Surrogate-model predictions

gallium(III) nitride, Ga-site La neighboring N-site Se (La_Ga–Se_N) by ML-estimated HSE -> binding energy of the complex (n-type limit, EF = Ec, positive means attraction) -0.12 eV
theta-aluminium oxide, Al-site Hf neighboring Al-site Zn (Hf_Al–Zn_Al) by estimated HSE -> binding energy of the complex ((Hf_Al-Zn_Al) (q = +1) formed from Hf_Al (q = +1) + Zn_Al (q = 0), positive means attraction) 0.16 eV
3C-SiC (space group F-43m), interstitial Li next to interstitial Ni by surrogate HSE -> binding energy of the complex ((Li_i-Ni_i) (q = +2) formed from Li_i (q = +1) + Ni_i (q = +1), positive means attraction) -0.28 eV